At the ML-r2SCAN+rVV10 with HSE06 band edges level, Ni(111) bonded to BaWO<sub>4</sub>(101) (scheelite type) shows an n-type barrier height of 2.50 eV. At the ML-r2SCAN+rVV10 with HSE06 band edges level, 1L GeS in contact with Td-MoTe<sub>2</sub> (remark: this method failed a lab check) shows an n-type barrier height of 1.64 eV. According to ML-r2SCAN+rVV10, non-crystalline Ta-W-Hf-Ge-O (cation ratio Ta:W:Hf:Ge = 43:23:21:13) (remark: a learned potential made the glass) has a per-atom formation energy of -2.78 eV atom⁻¹. At the ML-r2SCAN level, a (201) slab of YIrGe [Pnma, no. 62] shows a vacuum work function of 3.55 eV.